Learned estimates of DFT results for materials that may not exist (not simulated directly):

Zn16W7MoO32 (space group C2), at 300 K by ML-r2SCAN+U => isotopically pure lattice thermal conductivity 1.34 W/(m K)
2L-AlCoTe by ML-r2SCAN+rVV10 (remark: this method failed a lab check) => work of separation 0.384 J/m²
β-Ga2O3/β-Ga1.75Al0.25O3 heterojunction on β-Al0.5Ga1.5O3(001) by an ML model of a dielectric-dependent hybrid + spin-orbit coupling (remark: this method failed a lab check) => electron barrier from the first layer into the second 0.20 eV
NaSrBi (space group Pnma) by ML-HSE => estimated band gap 1.07 eV
diamond(100) contacted by VCoSi by ML-r2SCAN with HSE06 band edges (remark: this method failed a lab check) => electron barrier 4.00 eV
Zr8Cu3Ag (space group P4/mmm) by ML-r²SCAN => plasma frequency 3.25 eV
Zr5Pt2Cu3In3La2 (space group Pm) by ML-HSE => estimated band gap 0.00 eV
K3NaGe2Pd3Pt (space group I4/mmm) by ML-r2SCAN+rVV10 => bulk modulus 26.7 GPa
amorphous As–Sb–Se–S (14 at.% As, 10 at.% Sb, 6 at.% Se and 70 at.% S) by ML-HSE (remark: a learned potential made the glass) => estimated gap without tail states 2.38 eV
SrCdCr(PO4)2 (space group P-1), T/K = 300 by ML-r2SCAN+U => isotopically pure lattice thermal conductivity 1.60 W/(m K)
amorphous hafnium silicon scandium lanthanum oxide (Si/(Hf+Si+Sc+La) = 0.39, Sc/(Hf+Si+Sc+La) = 0.1, La/(Hf+Si+Sc+La) = 0.09) by ML-r2SCAN with HSE06's shift (remark: a learned potential made the glass; this method failed a lab check) => estimated Tauc gap 5.95 eV
AuAsO4 (space group C2/c), C-on-As substitution by ML-r2SCAN with HSE06 band edges (remark: further charges may be stable) => transition level above valence band (0/-1) 1.73 eV